Approximate values from a learned model for known or invented materials:

Zn2Si10Sn3Ge2Pt3 [P-1] | ML-r²SCAN+rVV10 | shear modulus of elasticity: 51 GPa
hexagonal Nb2AlC(0001)/tetragonal Mo5Si3(100) | ML-r²SCAN+rVV10 (remark: this method failed a lab check) | ideal work of separation: 4.62 J/m2
Ga5Nb3Y2 [P6/mmm] | ML-r²SCAN | ħω_p: 2.64 eV
HfGaScO5 [Pm] | ML-r²SCAN | bulk modulus K: 174 GPa